ML-hybrid DFT (HSE06) predicts that HgMnTe3O12 [P2] has a predicted band gap of 2.95 eV. ML-hybrid DFT (HSE06) gives La4Zr4O5N4I6 [I-4m2] a predicted band gap of 2.49 eV. ML-r2SCAN+rVV10 gives Ba3Si4Te [R-3m] a ΔE_f of -0.81 eV per atom. ML-DFT (r2SCAN) predicts that La3In/CdSe(10-10) has a specific interface energy γ_i of -2.84 J/m2.